A machine-learned model estimated all of the following values to approximate the stated functional; they are not calculations or measurements. Some random noise has been added.

Based on ML-DFT-r2SCAN, the relaxed separation work (lower of the values for leaving the impurity on the film or on the substrate) for the CuAu (101)/TiSi (210) (FeB structure) stack with a sheet density of 1.0e15 sulfur atoms per cm² between the layers (remark: not checked against measurements) is estimated at 0.38 J/m2.
ML-DFT-r2SCAN predicts the work of separation after relaxation for NiAl (110) on B-ended YB2 (0001) (aluminium diboride structure) with oxygen at 0.19 monolayer coverage between them (remark: not checked against measurements) to be 3.0 J/m2.
For W (110) on Ni2Si (210) (Co2Si structure) with 1.4e15 nitrogen atoms per square centimetre trapped beneath the film (remark: this method has passed no lab check, and failed one on pairs that react), ML-r²SCAN+rVV10 gives the interfacial work of separation (both surfaces relaxed, impurity retained by the one that binds it more strongly) as 2.0 J/m2.
The ML-r²SCAN+rVV10 number for the interfacial work of separation of Ag (111)/TiSi2 (001) (C49 structure) with 0.68 ML of carbon between film and substrate (remark: this method has passed no lab check, and failed one on pairs that react) is 1.27 J/m2.
The ML-DFT-r2SCAN value of the interfacial work of separation for a film of Ag (001) on Ta2B (101) (CuAl2 structure) with 9.9e14 atoms/cm² of phosphorus at the interface (remark: not checked against measurements) is 0.7 J/m2.
In this work, the relaxed interfacial work of separation for Al3Sc (111) on B-ended HfB2 (0001) (aluminium diboride structure) with a sheet density of 1.3e15 hydrogen atoms per cm² where the two meet (remark: this method has passed no lab check, and failed one on pairs that react) at the ML-r²SCAN+rVV10 level is 1.1 J/m2.
Result for Sn (100) deposited over 8.1e14 phosphorus atoms per square centimetre on WB (110) (α-MoB structure) (remark: this method has passed no lab check, and failed one on pairs that react), ML-r²SCAN+rVV10 level, interfacial work of separation: 0.7 J/m2.
[ML-r²SCAN+rVV10] The interfacial work of separation (both surfaces relaxed, impurity retained by the one that binds it more strongly) for the Ta (110)/C-ended Ti3AlC (111) (antiperovskite structure) junction incorporating 13.3 atoms of nitrogen per square nanometre (remark: this method has passed no lab check, and failed one on pairs that react) is 3.8 J/m2.
